Surrogate-model predictions for possibly hypothetical materials (not first-principles results)

We ran ML-DFT (PBEsol) on the (154) KLaSi surface [Cmcm] and found that its vacuum work function is 2.30 eV.
When Al2SnO5 [P2_1/c] is calculated with ML-r2SCAN meta-GGA, the static dielectric constant is 10.0.
We ran ML-r2SCAN+rVV10 with HSE06 band edges on P63/mmc AlTi4N3(0001) on I-42m Cu2WS4(001) (remark: this method failed a lab check) and found that its Ec − EF at the interface is 0.70 eV.
We ran ML-HSE06 hybrid DFT on TlV3O8 [P2_1/m] and found that its estimated E_gap is 2.81 eV.
When Fr2AmO3 [Cmc2_1] is calculated with ML-r2SCAN meta-GGA, the static dielectric constant is 13.3.
We ran ML-RPBE on the (11-1) surface of Ca2Ag3Zn [Cm] and found that its CO adsorption energy using the revised PBE functional of Hammer, Hansen and Nørskov is -0.51 eV.
We ran ML-r2SCANh on a neutral I vacancy defect in Cs4AuI3 [Cmmm] (under iodine-rich conditions) and found that its formation energy E_f is 3.77 eV.
We ran ML-r2SCAN meta-GGA on the (20-3) NiInN4 surface [C2] and found that its vacuum work function is 4.36 eV.